Approximate values: calculated results with some random noise added.

For the S-for-Si substitution in layer 1 of a-Ti$_{0.50}$Si$_{0.50}$/Si interface sample 13 (site 2, NN: 2 Ti + 3 Si), we find the approximate r2SCAN (Ansatz, on VASP's structure, force limit: 0.01) shift of the electron barrier to be about -0.2 eV.
Estimated binding energy (positive if they attract) (between neutral defects) for B replacing Ga adjacent to a Ga antisite on the As site in GaAs (remark: B_Ga–Ga_As can rearrange into a lower defect) (approximate HSE): 0.43 eV.
The approximate PBE0 value of the transition level above valence band (+2/+1) for Ca replacing Al adjacent to Ge replacing Al in AlN is 0.35 eV.
The approximate r²SCAN prediction for the top of the highest hop in which the guest moves of Ge-vacancy-assisted migration of Ge-site Se in Ge (charge state -2) is about 0.58 eV.
The hole barrier obtained with approximate r2SCAN with hybrid band edges for a 4H-SiC channel with an Al$_{0.7}$Pr$_{0.3}$O$_{1.5}$ dielectric (remark: a learned potential made the glass; 4f levels left out) is about 2.1 eV.
The approximate r²SCAN number for the metastable transition level above valence band (0/-1) of Al replacing Si adjacent to the H interstitial in α-quartz SiO$_2$ (P3$_2$21, trigonal) is 6.30 eV.
The predicted hole barrier for a cubic ScPt$_3$(111)/rhombohedral YOF(0001) Schottky contact (remark: this method failed a lab check: a barrier's change between two metals on one substrate), using approximate r2SCAN+rVV10 with HSE06 band edges, is 3.98 eV.
In the approximate r²SCAN description of Au at a substitutional site adjacent to C at a substitutional site in Si, the transition level above valence band (0/-1) is about 0.4 eV.
Note that the approximate HSE transition level above valence band (+1/0) for Lu on Hf's site next to W on Hf's site in monoclinic HfO2 (P21/c) is about 3.42 eV.
In the approximate r²SCAN description of Ag$_{\mathrm{i}}$ migration in bulk 2H-WS$_2$ (charge state +1), the migration barrier (within the (0 0 1) plane) is about 0.48 eV.
